Rough figures, taken from calculations and perturbed at random

approximate r2SCAN gives Ti atom at an interstitial site in charge state +2 in zinc-blende ZnS (unpaired electrons: 2) a migration barrier (in all three dimensions) of 1.07 eV.